According to ML-r²SCAN, orthorhombic La3Au2Si4 (Pmma, #51) has a shear modulus of elasticity of 54 GPa. According to ML-r²SCAN, orthorhombic Mg3NCl3 (Imma, #74) has a shear modulus of elasticity of 36.1 GPa. At the ML-r²SCAN+U level, orthorhombic MnMoSeO6 (P21212, #18) shows a shear modulus of elasticity of 26.9 GPa. According to ML-r²SCAN, triclinic Ca2ZrSi2O8 (P-1, #2) has a shear modulus of elasticity of 52 GPa.